Machine-learning estimates, not calculations

La10Si8O3 (10-10) (P6/mmm) on NaF (100) (Fm-3m) was studied in ML-r2SCAN+rVV10 (remark: this method failed a lab check: work of separation), where its interface separation energy equals 0.56 J/m2.